# Output of a DFT surrogate for known or invented materials (not simulated directly)

We ran ML-r2SCAN+rVV10 on the Sb(01-12)/ML GeSe junction and found that its unrelaxed work of separation is 0.43 J/m².

We ran ML-r2SCAN+rVV10 on the Ru(10-11)/ML BiOBr junction and found that its unrelaxed work of separation is 0.65 J/m².

When the Co(10-10)/ML SnO junction is calculated with ML-r2SCAN+rVV10, the unrelaxed work of separation is 1.62 J/m².

When the VTe₂/ML α-In₂Se₃ (tetrahedral In down) junction is calculated with ML-r2SCAN+rVV10, the unrelaxed work of separation is 0.24 J/m².